Estimated by a model fitted to DFT

Crystal & Space group & System & Method & Result \\
\hline
SiC & F-43m & vacancy-mediated As_C (V_C partner) with charge 0, 3C & ML-predicted HSE06 & migration barrier 4.88 eV \\
SnO2 & P42/mnm & N migration by the interstitial mechanism, rutile, charge -1 & ML-estimated r2SCAN & activation energy for migration 1.43 eV \\
bixbyite Y2O3 & - & interstitial W atom with charge +1 & ML-HSE06 & migration barrier 1.71 eV \\
ZrO2 & P21/c & migration of interstitial zinc, monoclinic, charge +2 & ML-r2SCAN & long-range migration barrier 2.14 eV \\
zinc-blende GaSb & - & -2 state of Ag on the Ga site paired with a Ga vacancy & ML-HSE06 & rate-limiting migration barrier 1.67 eV \\
Cu2O & Pn-3m & Cr on interstitial sites [+2], cuprite & ML-predicted r2SCAN & activation energy for migration 0.61 eV \\
CdTe & F-43m & Ru migration by the interstitial mechanism, zinc-blende, charge +1 & surrogate r2SCAN & activation energy for migration 0.62 eV \\
SnO & - & +5 state of Nb in interstitial configuration, tetragonal & surrogate HSE06 & kinetic barrier to long-range diffusion 1.44 eV \\
MgO & Fm-3m & Ge_Mg-V_Mg pair carrying total charge 0, rock-salt & ML-predicted r2SCAN & long-range migration barrier 2.46 eV \\
Sc2O3 & - & interstitially diffusing Zr carrying total charge +4, bixbyite & surrogate r2SCAN & diffusion barrier 2.38 eV \\
YF3 & Pnma & Pt on interstitial sites in the +2 charge state, orthorhombic & ML-predicted HSE06 & diffusion barrier 2.03 eV \\
zinc-blende GaAs & - & Cl substituting As and migrating via a As vacancy, q = +3 & estimated r2SCAN & diffusion barrier 2.35 eV \\
TiO2 & - & interstitially diffusing Fe [+2], anatase & ML-r2SCAN & diffusion barrier 0.8 eV \\
BAs & F-43m & interstitial Zr atom [+4], zinc-blende & ML-predicted r2SCAN & long-range migration barrier 2.73 eV \\
ZnTe & F-43m & Mn atom at an interstitial site in charge state 0, zinc-blende & ML-predicted r2SCAN & migration barrier 0.46 eV \\
zinc-blende InP & - & interstitially diffusing Al, q = +1 & ML-predicted r2SCAN & energy barrier for diffusion (excluding formation) 1.27 eV \\
WSe2 & - & 0 state of diffusing P interstitials, bulk 2H & ML-r2SCAN & migration barrier 1.07 eV \\
Al2O3 & R-3c & Co_int, q = 0, corundum & ML-predicted r2SCAN & hopping barrier for long-range diffusion 1.76 eV \\
ZrN & Fm-3m & vacancy-mediated P diffusion, rock-salt, on N's site, paired with a vacancy of N & ML-estimated r2SCAN & migration enthalpy 4.07 eV \\
CaF2 & Fm-3m & interstitial Ga diffusion, fluorite-type, charge -1 & surrogate HSE06 & kinetic barrier to long-range diffusion 0.74 eV \\
ZrSiO4 & I41/amd & interstitially diffusing Sc [+3], zircon-type & ML-predicted r2SCAN & migration barrier 0.57 eV \\
cubic BN & - & -4 state of vacancy-mediated Cd_B (V_B partner) & ML-predicted HSE06 & activation energy for migration 3.4 eV \\
LiTaO3 & R3c & W migration by the interstitial mechanism, rhombohedral, charge +2 & ML-predicted r2SCAN & activation energy for migration 2.3 eV \\
Y3Al5O12 & Ia-3d & Ga migration by the interstitial mechanism, garnet, charge +3 & surrogate r2SCAN & hopping barrier for long-range diffusion 0.86 eV \\
Au & - & O_Au–V_Au complex, fcc & ML-predicted r2SCAN & migration barrier 0.31 eV \\
crystalline InGaZnO4, with Ga and Zn ordered in rows & - & mobile interstitial Fe, q = +4 & estimated r2SCAN & migration energy 1.48 eV \\
Si3N4 & P63/m & interstitial In diffusion, β-phase, charge +3 & ML-estimated HSE06 & migration barrier 0.18 eV \\
ZnO & P63mc & Cr interstitial [+1], wurtzite & estimated r2SCAN & activation energy for migration 0.63 eV \\
rhombohedral LaAlO3 & - & interstitially diffusing Fe in charge state +3 & estimated HSE06 & diffusion barrier 2 eV \\
C54 TiSi2 & - & La_Si–V_Si complex & ML-estimated r2SCAN & migration energy 2.08 eV \\
zinc-blende GaP & - & diffusing W interstitials in charge state 0 & estimated r2SCAN & migration barrier 1.22 eV \\
SiGe & F-43m & Au migration by the interstitial mechanism, ordered zinc-blende, charge 0 & estimated r2SCAN & migration barrier 0.48 eV \\